# Estimates from a network trained on simulations (not first-principles results)

BaMg2O3 (P-3m1); ML-r2SCAN, quasi-harmonic to first order; r²SCAN orientation-averaged coefficient of linear thermal expansion at 300 K: 15.3 ppm/K
Ca2SnBi6 (C2/m, No. 12); ML-r2SCAN, quasi-harmonic to first order; r²SCAN orientation-averaged coefficient of linear thermal expansion at 300 K: 18.9 ppm/K
CoInSe3 (Pna21, No. 33); ML-DFT (r2SCAN); average linear thermal expansion coefficient at 300 K: 10.8 ppm/K
Cu3ZrO4 (P-1, No. 2); ML-DFT (r2SCAN); average linear thermal expansion coefficient at 300 K: 7.1 ppm/K
silver gallium sulfide (I-42d, No. 122); ML-DFT (r2SCAN); average linear thermal expansion coefficient at 300 K: 7.0 ppm/K
Rh2Ga9 (P21/c, No. 14); ML-r2SCAN, quasi-harmonic to first order; r²SCAN orientation-averaged coefficient of linear thermal expansion at 300 K: 13.8 ppm/K
CdPt3 (Pmmn, No. 59); ML-r2SCAN, quasi-harmonic to first order; r²SCAN orientation-averaged coefficient of linear thermal expansion at 300 K: 11.0 ppm/K
CaCuZnMnSe4 (Cmcm, No. 63); ML-DFT (r2SCAN); average linear thermal expansion coefficient at 300 K: 15.4 ppm/K
Ti2V15Co3Mo2 (Im-3m); ML-DFT (r2SCAN); average linear thermal expansion coefficient at 300 K: 7.2 ppm/K
ZrSn2O6 (P1); ML-r2SCAN, quasi-harmonic to first order; r²SCAN orientation-averaged coefficient of linear thermal expansion at 300 K: 4.0 ppm/K
Pa2RhC2 (I4/mmm); ML-r2SCAN, quasi-harmonic to first order; r²SCAN orientation-averaged coefficient of linear thermal expansion at 300 K: 6.6 ppm/K
B2SbAs (P-4m2, No. 115); ML-r2SCAN+rVV10; average linear thermal expansion coefficient at 300 K: 4.4 ppm/K
FeGa4 (Pnnm, No. 58); ML-DFT (r2SCAN); average linear thermal expansion coefficient at 300 K: 14.9 ppm/K
Nb2MnRu (P4/mmm, No. 123); ML-r2SCAN, quasi-harmonic to first order; r²SCAN orientation-averaged coefficient of linear thermal expansion at 300 K: 7.0 ppm/K
Zr3AlFe4Sn2C4 (P-3m1, No. 164); ML-DFT (r2SCAN); average linear thermal expansion coefficient at 300 K: 8.6 ppm/K
Ga14BSe7SO14 (I41md, No. 109); ML-r2SCAN, quasi-harmonic to first order; r²SCAN orientation-averaged coefficient of linear thermal expansion at 300 K: 5.2 ppm/K